# Estimates from a network trained on simulations (not calculations)

| crystal | space group | system | method | remark | result |
|---|---|---|---|---|---|
| melt-quenched amorphous Se0.36Si0.28As0.23Ge0.13 | - | - | ML-r²SCAN+D3 | a learned potential made the glass | estimated gap without tail states 1.6 eV |
| NaBeP | P4/nmm | - | ML-r²SCAN | - | low-frequency dielectric constant 12 |
| Sr3Pb on amorphous Al2O3 | - | - | ML-r²SCAN | a learned potential made the glass | unrelaxed W_sep 2.3 J/m² |
| Cd3Se2S | Cc, no. 9 | hydrogen interstitial | an ML model of the study of a defect (r²SCAN+rVV10, against HSE06's band edges) | further charges may be stable | ΔEf of the defect at midgap under optimal growth conditions for its formation 1.3 eV |
| cubic TaN(100)/orthorhombic Sb2Se3(100) | - | - | ML-r²SCAN+rVV10 with HSE06 band edges | this method failed a lab check | n-type SBH 0.3 eV |
| Cr(110) in contact with Si-terminated Mo5Si3(110) (W5Si3 structure) | - | - | ML-r²SCAN+rVV10 | this method failed a lab check | interfacial cleavage energy 4.0 J/m² |
| Cu6Sc2Ca6Ge3Se20 | Pmm2, no. 25 | - | ML-r²SCAN | - | E_form -1.1 eV atom⁻¹ |
| BaSnO3/BiScO3 on PbZr0.75Sn0.25O3(001) | - | - | an ML model of a dielectric-dependent hybrid + SOC | this method failed a lab check | conduction-band edge of BiScO3 above that of BaSnO3 1.4 eV |